Source of all values: a machine-learned model estimating the named method's output, not calculations or measurements. Some random noise has been added.

Here the relaxed separation energy per unit area for Mo(110) bonded to rock salt-type KCl(001) with Al impurities at 1.2e15 cm⁻² in between (remark: this method failed a lab check: a work of adhesion's change between two substrates) is given by ML-estimated r2SCAN+rVV10 as 0.5 J/m2.
Question: For NiAl(110) deposited over 4.3e14 C atoms per square centimetre on WB(112) (α-MoB structure) (remark: this method has passed no lab check, and failed one on pairs that react), what is the relaxed work of adhesion in ML-estimated r2SCAN+rVV10? Answer: 2.74 J/m2.
Property: interfacial work of separation; system: Pt(001) on rutile-type RuO2(110) with a sheet density of 1.2e15 Al atoms per cm² trapped beneath the film (remark: not checked against measurements); ML-estimated r2SCAN value: 3.62 J/m².
Within ML-estimated r2SCAN, the relaxed work of adhesion for an overlayer of W(110) on TaN-ended TaN(10-11) (tungsten carbide structure) with a sheet density of 2.2e14 Cl atoms per cm² at the buried interface (remark: not checked against measurements) comes to 1.68 J/m².
Evaluating the separation energy per unit area (after relaxation, impurity kept on the side that minimizes the energy) for Cu(111) on LiF(110) (rock salt structure) with N at a dose of 6.3e14 cm^-2 where the two meet (remark: not checked against measurements) with ML-estimated r2SCAN gives about 0.1 J/m².
The ML-estimated r2SCAN data give the relaxed separation work (lower of the values for leaving the impurity on the film or on the substrate) for a layer of NiAl(110) on a substrate of Si-ended Ti3SiC2(0001) (312 MAX structure) with 0.12 ML of H sandwiched between them (remark: not checked against measurements) as about 2.0 J/m2.
The short answer is that the ML-estimated r2SCAN relaxed separation energy per unit area for the interface between Ir(001) and Al2O3(100) (β-gallia structure) containing 1.1e15 atoms/cm² of O (remark: not checked against measurements) is 0.2 J/m².
With ML-estimated r2SCAN+rVV10, the relaxed separation work (lower of the values for leaving the impurity on the film or on the substrate) for an overlayer of Au(001) on MnP-type NiGe(011) with 3.7 atoms/nm² of N at the buried interface (remark: this method has passed no lab check, and failed one on pairs that react) is 1.9 J/m2.
For reference, the ML-estimated r2SCAN+rVV10 relaxed film-substrate work of separation for La2SiO5(-101) (X1 oxyorthosilicate structure) covered first with 13.1 F atoms per square nanometre and then with In(101) (remark: this method failed a lab check: a work of adhesion's change between two substrates) is about 1.2 J/m².
Our ML-estimated r2SCAN estimate of the work of separation (relaxed separated slabs minus the joined interface, per unit area, with the impurity on its preferred side) for an interface holding C at 0.55 monolayer coverage between Cd(0001) and MnP-type NiGe(111) (remark: not checked against measurements) is about 0.3 J/m².
The ML-estimated r2SCAN+rVV10 work of separation for Pd(001) deposited over 0.90 ML of C on β-silicon nitride-type Si3N4(0001) (remark: this method failed its lab check) is 1.8 J/m².
Note that the ML-estimated r2SCAN relaxed separation energy per unit area for Sb(0001) on NiSi(011) (MnP structure) with Cr at 5.0 atoms per nm² where the two meet (remark: not checked against measurements) is about 1.3 J/m².
